{"formula": "K4Hf2Si8O23", "sg": "P-1", "xc": "ML-r²SCAN shifted to the HSE06 gap", "direct-transition absorption onset at α = 1 × 10⁴ cm⁻¹ [eV]": 6.74}